Machine-learning estimates, not calculations

Crystal & Space group & System & Functional & Remark & Result \\
\hline
4H-carborundum & P6_3mc, #186 & defect pair of C-site B and Si-site Mg (BC–MgSi) & surrogate HSE & shallow levels aren't counted & acceptor ionization energy (0/-) 0.86 eV \\
ZnSe & F-43m & Nb migration by the vacancy mechanism, zinc-blende, on Zn's site, paired with a vacancy of Zn, charge 0 & estimated HSE & - & migration barrier 1.73 eV \\
HfZrO4 & Pc & Li on Hf's site next to Y on Zr's site, an ordered alloy & ML-estimated HSE & shallow levels aren't counted & transition level ε(+/0) measured from the VBM 0.59 eV \\
monoclinic hafnium dioxide & - & defect pair of the Cu interstitial and the vanadium interstitial & ML-estimated HSE & - & association energy ((Cu_i-vanadium_i)^{•••} formed from Cu_i^{•} + vanadium_i^{••}, energy cost of separating the pair) -0.08 eV \\
wurtzite aluminium nitride & P6_3mc, #186 & defect pair of Al-site Mn and Al-site Mo (MnAl–MoAl) & surrogate HSE & shallow levels aren't counted & acceptor ionization energy (0/-) 3.77 eV \\
zinc-blende aluminium arsenide & - & N interstitial migration, q=+2 & surrogate HSE & - & migration barrier 1.69 eV \\
CuAu-I ordered GaInAs2 & - & defect pair of In on the Ga site and Ga-site Mo (InGa–MoGa), ordered alloy phase & ML-HSE & - & association energy (Fermi energy at the valence band edge, energy cost of separating the pair) 0.02 eV \\
WSe2 & P63/mmc & Ru migration by the interstitial mechanism, bulk 2H, charge 0 & ML-r²SCAN & - & migration barrier 1.42 eV \\
beta-trisilicon tetranitride & P6_3/m, #176 & defect pair of N-site S and Si-site Sn (SN–SnSi) & ML-estimated HSE & - & association energy ((S_N-Sn_Si)′ formed from S_N^{•} + Sn_Si′′, energy cost of separating the pair) 2.31 eV \\
diamond-cubic germanium & - & vacancy-mediated Pd diffusion on the Ge sublattice, q=+2 & ML-predicted r²SCAN & - & migration barrier 1.19 eV \\
hexagonal lanthanum(III) oxide & - & vacancy-mediated Ba diffusion on the La sublattice, q=-4 & ML-r²SCAN & - & migration barrier 1.93 eV \\
zinc-blende GaSb & F-43m & Al on Ga's site next to interstitial Cr & estimated HSE & shallow levels aren't counted & transition level ε(+/0) measured from the VBM 0.46 eV \\
2H-MoS2 & P63/mmc & Be on Mo's site next to interstitial H & estimated HSE & - & association energy ((Be_Mo-H_i)^{×} formed from Be_Mo′ + H_i^{•}, energy cost of separating the pair) 1.27 eV \\
elemental silicon-I & - & defect pair of a substitutional Ag atom and the Li interstitial (Ag_Si–Li_i) & ML-predicted HSE & - & association energy ((Ag_Si-Li_i)^{×} formed from Ag_Si′ + Li_i^{•}, energy cost of separating the pair) 0.85 eV \\
hafnium orthosilicate & I4_1/amd, #141 & defect pair of Hf-site Al and Hf-site Be (AlHf–BeHf) & estimated HSE & - & association energy ((Al_Hf-Be_Hf)′′ formed from Al_Hf′ + Be_Hf′, energy cost of separating the pair) 0.17 eV \\
zinc-blende gallium(III) arsenide & F-43m, #216 & defect pair of Ga-site Be and the F interstitial (Be_Ga–F_i) & ML-estimated HSE & - & association energy ((Be_Ga-F_i)′′ formed from Be_Ga′ + F_i′, energy cost of separating the pair) -0.3 eV \\
theta-aluminium oxide & - & defect pair of Al-site Mn and Al-site Sn (MnAl–SnAl) & ML-estimated HSE & shallow levels aren't counted & transition level ε(0/2-) measured from the VBM 5.61 eV \\
cubic indium sesquioxide & - & defect pair of In-site Ca and In-site Y (CaIn–YIn) & ML-HSE & - & association energy ((Ca_In-Y_In)′ formed from Ca_In′ + Y_In^{×}, energy cost of separating the pair) 0.01 eV \\
wurtzite GaN & P63mc & Mg on Ga's site next to Sr on Ga's site & ML-predicted HSE & - & association energy ((Mg_Ga-Sr_Ga)^{×} formed from Mg_Ga′ + Sr_Ga^{•}, energy cost of separating the pair) 0.73 eV \\
quartz (silicon dioxide) & P3_221, #154 & defect pair of Si-site B and O-site Se (BSi–SeO) & ML-HSE & - & association energy (Fermi energy at the conduction band edge, energy cost of separating the pair) 0.63 eV \\
carbon & Fd-3m, #227 & defect pair of the H interstitial and the K interstitial (H_i–K_i) & estimated HSE & shallow levels aren't counted & transition level ε(2+/+) measured from the VBM 0.53 eV \\
sinoite (disilicon dinitride oxide) & - & defect pair of Si-site Ca and Si-site Ca (CaSi–CaSi) & ML-estimated HSE & shallow levels aren't counted & transition level ε(3-/4-) measured from the VBM 3.64 eV \\
ZrSiO4 & I41/amd & C on O's site next to Ti on Si's site & ML-predicted HSE & - & association energy ((C_O-Ti_Si)′ formed from C_O′ + Ti_Si^{×}, energy cost of separating the pair) 0.36 eV \\
cubic gallium(III) phosphide & - & defect pair of a Ga vacancy defect and the F interstitial (Vac_Ga–F_i) & surrogate HSE & shallow levels aren't counted & transition level ε(3-/4-) measured from the VBM 2.08 eV \\